crystal & symmetry & method & elastic shear modulus [GPa] \\
\hline
In$_{2}$FeNi & Fm$\bar{3}$m & ML-DFT-r2SCAN & 41.3 \\
MgScGe$_{2}$ & Fmmm & ML-r2SCAN+rVV10 & 40.4 \\
Zn$_{3}$BeB$_{6}$O$_{13}$ & R3m & ML-r2SCAN+rVV10 & 107 \\
RbCuTc$_{4}$MoO$_{11}$ & P$\bar{6}$m2 & ML-DFT-r2SCAN & 46.4 \\
Bi$_{4}$Pd$_{3}$Cu & R3m & ML-DFT-PBEsol & 21.5 \\
RbKEr4Nb2W4O24 & P-1 & ML-DFT-r2SCAN & 32.5 \\
V$_{12}$ReMo$_{9}$W & Fmmm & ML-DFT-PBEsol & 81 \\
Sr$_{2}$Zr$_{4}$Nb$_{2}$Zn$_{7}$Ni$_{4}$ & P3m1 & ML-DFT-r2SCAN & 40.9 \\
C$_{9}$H$_{12}$BNO$_{4}$ & P2$_{1}$ & ML-r2SCAN+rVV10 & 6.8 \\
Sr$_{2}$UTa$_{3}$Al$_{3}$V & Cmmm & ML-r2SCAN+rVV10 & 38.0 \\
LaTa$_{3}$O$_{9}$ & Pnma & ML-r2SCAN+rVV10 & 98 \\
CsTlHgGeTe$_{4}$ & C2/c & ML-r2SCAN+rVV10 & 7.6 \\